Estimates from a network trained on simulations for real and hypothetical materials (not simulated directly).

ML-r²SCAN with HSE06's shift run on amorphous Si₀.₇₅Mg₀.₂₅OxNy (N/(N+O) = 0.51) (remark: a learned potential made the glass; this method failed a lab check) finished: estimated E_Tauc = 5.08 eV
ML-r²SCAN with HSE06's shift run on amorphous Ge₂₅Se₃₁Te₄₄ (remark: a learned potential made the glass; this method failed a lab check) finished: estimated E_Tauc = 0.89 eV
ML-r²SCAN with HSE06's shift run on amorphous In60N21P19 oxide (remark: a learned potential made the glass; this method failed a lab check) finished: estimated E_Tauc = 3.40 eV
ML-r²SCAN with HSE06's shift run on amorphous Ta₈₆Ti₁₄ (remark: a learned potential made the glass; this method failed a lab check) finished: estimated E_Tauc = 2.82 eV
ML-r²SCAN with HSE06's shift run on amorphous In18Te61S21 (remark: a learned potential made the glass; this method failed a lab check) finished: estimated E_Tauc = 0.69 eV
ML-r²SCAN with HSE06's shift run on amorphous Hf₁₇Sb₂₆Se₅₇ (remark: a learned potential made the glass; this method failed a lab check) finished: estimated E_Tauc = 1.47 eV
ML-r²SCAN with HSE06's shift run on amorphous Hf₀.₉₅La₀.₀₅OxNy (N/(N+O) = 0.38) (remark: a learned potential made the glass; this method failed a lab check) finished: estimated E_Tauc = 3.45 eV
ML-r²SCAN with HSE06's shift run on amorphous Si₀.₆₃Ba₀.₃₇OxNy (N/(N+O) = 0.24) (remark: a learned potential made the glass; this method failed a lab check) finished: estimated E_Tauc = 4.86 eV
ML-r²SCAN with HSE06's shift run on amorphous Al43B22Si20Mg15 oxide (remark: a learned potential made the glass; this method failed a lab check) finished: estimated E_Tauc = 6.22 eV
ML-r²SCAN with HSE06's shift run on amorphous SiO₂/Al₂O₃-doped HfO₂ (15.1 mol% SiO₂ and 8.1 mol% Al₂O₃) (remark: a learned potential made the glass; this method failed a lab check) finished: estimated E_Tauc = 5.67 eV
ML-r²SCAN with HSE06's shift run on amorphous S₂₁Sb₃₃Si₂₀Te₂₆ (remark: a learned potential made the glass; this method failed a lab check) finished: estimated E_Tauc = 0.86 eV
ML-r²SCAN with HSE06's shift run on amorphous Na₂O-HfO₂-SiO₂ (26.5 mol% HfO₂ and 26.5 mol% SiO₂, balance Na₂O) (remark: a learned potential made the glass; this method failed a lab check) finished: estimated E_Tauc = 4.81 eV
ML-r²SCAN with HSE06's shift run on amorphous Al87Zr10Ti3 oxide (remark: a learned potential made the glass; this method failed a lab check) finished: estimated E_Tauc = 4.66 eV
ML-r²SCAN with HSE06's shift run on amorphous Y85Pb15 oxynitride with 50% N (remark: a learned potential made the glass; this method failed a lab check) finished: estimated E_Tauc = 2.61 eV
ML-r²SCAN with HSE06's shift run on amorphous B37Al36Ta27 oxide (remark: a learned potential made the glass; this method failed a lab check) finished: estimated E_Tauc = 5.09 eV
ML-r²SCAN with HSE06's shift run on amorphous As₆Ge₃₁Se₂₆Te₃₇ (remark: a learned potential made the glass; this method failed a lab check) finished: estimated E_Tauc = 0.78 eV